ZrNi2In7 (I4/mmm); ML-DFT (r2SCAN); shear modulus 42.4 GPa
Nb3Ga3Ni5SbAs (C2/m); ML-DFT (r2SCAN); shear modulus 76 GPa
Sr4La2Ga9Hg15 (Cm); ML-DFT (r2SCAN); shear modulus 19.3 GPa
ScYO3 (R3c); ML-DFT (LDA); shear modulus 73 GPa